Machine-learning estimates, not calculations

Formula & Functional & Remark & Work of separation [J/m²] \\
\hline
C15 ScNi$_2$(111)/trigonal HfS$_2$(0001) interface & ML-r2SCAN+rVV10 & this method failed a lab check: work of separation & 1.62 \\
tetragonal Ta$_2$B(101)/tetragonal NbTe$_4$(110) interface & ML-r2SCAN+rVV10 & - & 2.59 \\
TiAl(101) on NbB(010) (CrB structure) & ML-r2SCAN+rVV10 & this method has passed no lab check, and failed one on pairs that react & 4 \\
orthorhombic Fe$_3$C(010)/hexagonal HfB$_2$(11$\bar{2}$0) interface & ML-r2SCAN+rVV10 & - & 4.08 \\